Estimated by a model fitted to DFT

1. Ta2C(01-11) (P-3m1)/NbN(100) (Fm-3m) interface: surrogate r2SCAN+rVV10 work of separation 2.86 J/m²
2. Ru2Si(010) (Pnma)/NiSi3P4(102) (I-42m) interface: surrogate r2SCAN+rVV10 (remark: this method failed a lab check: work of separation) work of separation 2.99 J/m²
3. MgO(100) (Fm-3m)/AgAlS2(101) (I-42d) interface: surrogate r2SCAN+rVV10 work of separation 0.9 J/m²
4. Y5Ge3(10-10) (P63/mcm)/TbTe(100) (Fm-3m) interface: surrogate r2SCAN+rVV10 work of separation 1.45 J/m²
5. Cmmm BiTi8O7(010) on Pbam Ru5Si3(110): surrogate r2SCAN+rVV10 work of separation 2.96 J/m²
6. Pm-3n Mo3Ga(110) on Im-3m V(110): surrogate r2SCAN+rVV10 work of separation 5.4 J/m²
7. Fm-3m Xe(100) on R-3m RbSmS2(0001): surrogate r2SCAN+rVV10 work of separation 0.12 J/m²
8. YIr2(100) (Fd-3m)/LaRh2(100) (Fd-3m) interface: surrogate r2SCAN+rVV10 work of separation 4.48 J/m²
9. Ta3B2(110) (P4/mbm)/Nb(110) (Im-3m) interface: surrogate r2SCAN+rVV10 work of separation 5.61 J/m²
10. Ni3Sn4(20-1) (C2/m)/Ag2BaGeS4(100) (I-42m) interface: surrogate r2SCAN+rVV10 (remark: this method failed a lab check: work of separation) work of separation 0.93 J/m²
11. Y3TaO7(010) (C2221)/PrAlO3(01-12) (R-3c) interface: surrogate r2SCAN+rVV10 work of separation 2.02 J/m²
12. LaPb3(100) (Pm-3m)/LaSn3(111) (Pm-3m) interface: surrogate r2SCAN+rVV10 work of separation 1.36 J/m²
13. WN(0001) (P-6m2)/CoSi2(111) (Fm-3m) interface: surrogate r2SCAN+rVV10 work of separation 4.89 J/m²
14. VNi3(112) (I4/mmm)/SrCO3(100) (Pnma) interface: surrogate r2SCAN+rVV10 (remark: this method failed a lab check: work of separation) work of separation 1.01 J/m²
15. ZnSe(110) (F-43m)/LaSeF(10-10) (P63/mmc) interface: surrogate r2SCAN+rVV10 work of separation 0.33 J/m²
16. P4/nmm SnO(001) on P4/nmm BiOI(001): surrogate r2SCAN+rVV10 work of separation 0.24 J/m²
17. Na2PtO2(011) (Immm)/Ca2Pt3O8(0001) (R-3m) interface: surrogate r2SCAN+rVV10 work of separation 1.52 J/m²
18. Cu3Sn(100) (Pmmn)/YGa2(0001) (P6/mmm) interface: surrogate r2SCAN+rVV10 work of separation 2.49 J/m²
19. Re(0001)/rhenium diboride-structured ReB2(10−10) interface: surrogate r2SCAN+rVV10 (remark: this method has passed no lab check, and failed one on pairs that react) work of separation 5.24 J/m²
20. Pt2Si3(0001) (P63/mmc)/PdSi(111) (Pnma) interface: surrogate r2SCAN+rVV10 work of separation 2.5 J/m²
21. AgInO2(01-12) (R-3m)/BaH2(001) (Pnma) interface: surrogate r2SCAN+rVV10 work of separation 1.21 J/m²
22. TmTl(110) (Pm-3m)/Cu2O(110) (Pn-3m) interface: surrogate r2SCAN+rVV10 (remark: this method failed a lab check: work of separation) work of separation 3.19 J/m²
23. CaMg2N2(0001) (P-3m1)/MgBe2N2(0001) (P-3m1) interface: surrogate r2SCAN+rVV10 work of separation 0.54 J/m²
24. P63/mmc AgCoO2(0001) on C2/c Nb2O5(100): surrogate r2SCAN+rVV10 work of separation 1.26 J/m²
25. Fm-3m NbN(100) on I4/mcm Pt3Ge(112): surrogate r2SCAN+rVV10 work of separation 2.45 J/m²
26. P42/nmc Nb4O5(100) on Fm-3m Au(110): surrogate r2SCAN+rVV10 work of separation 3 J/m²
27. Zn2PN3(100) (Cmc21)/YFeO3(110) (Pnma) interface: surrogate r2SCAN+rVV10 work of separation 1.72 J/m²
28. CuAl2(110) (I4/mcm)/ScAl3(110) (Pm-3m) interface: surrogate r2SCAN+rVV10 work of separation 2.69 J/m²
29. TiSb2(112) (I4/mcm)/GeO2(10-10) (P3121) interface: surrogate r2SCAN+rVV10 (remark: this method failed a lab check: work of separation) work of separation 2.52 J/m²
30. TaNi2(001) (I4/mmm)/YH2(111) (Fm-3m) interface: surrogate r2SCAN+rVV10 work of separation 2.87 J/m²
31. MoSe2(0001) (P63/mmc)/RbI(100) (Fm-3m) interface: surrogate r2SCAN+rVV10 work of separation 0.24 J/m²
32. MoC(10-10) (P-6m2)/Cu2CdSnTe4(001) (I-42m) interface: surrogate r2SCAN+rVV10 (remark: this method failed a lab check: work of separation) work of separation 1.26 J/m²